Neural-network predictions for real and hypothetical materials

Crystal  Functional  Remark  Schottky barrier height for electrons [eV]
fcc Cu (100)/tetragonal InGaP2 (100) [zincblende (110)] interface  ML-r²SCAN+rVV10 with HSE06 band edges  this method failed a lab check  0.86